Provenance: each value below was estimated by a machine-learned model emulating the named method, and none was calculated or measured. Some random noise has been added.

[ML-estimated HSE] The complex binding energy (positive means attraction) for neutral pair from neutral constituents for the O_Si-Zn_Si complex in zinc-blende SiGe (F-43m, #216, ordered alloy) is 1.18 eV.
For the association energy (positive means attraction) for neutral pair from neutral constituents of an oxygen interstitial defect paired with a tungsten interstitial defect in diamond-cubic germanium, ML-estimated HSE yields 0.7 eV.
Question: For Bi substituting for Ge complexed with Zr substituting for Ge (BiGe–ZrGe) in zinc-blende GeSi (ordered arrangement of the alloy atoms), what is the complex binding energy (neutral pair from neutral constituents, > 0 is attractive) in ML-estimated HSE? Answer: about 0.6 eV.
The interstitial-to-cluster binding energy that ML-estimated HSE assigns to an extra H atom between lattice sites added to a vacancy whose nearest neighbours include four Te in silicon-I (remark: all defects neutral) is 0.40 eV.
As for the Ti interstitial bound to the vacancy-centred Se3V cluster in diamond cubic Si (Fd3̄m), the interstitial trapping energy (energy before capture minus energy after, neutral charge states throughout) with ML-estimated HSE comes out at about 1.4 eV.
In this work, the interstitial trapping energy (energy before capture minus energy after, neutral charge states throughout) for the Zn_i defect trapped by a complex of one vacancy and four Sn on adjoining lattice sites in diamond-cubic Ge (Fd-3m) at the ML-estimated HSE level is about 2.5 eV.
The ML-estimated HSE functional places the total binding energy for a single Zn4V defect in Ge (germanium) (remark: all defects neutral) at 3.6 eV.
We report the ML-estimated HSE E_bind (neutral pair from neutral constituents, isolated defects minus complex) for a Li interstitial defect neighboring a W interstitial defect (Li_i–W_i) in diamond cubic silicon as 0.52 eV.
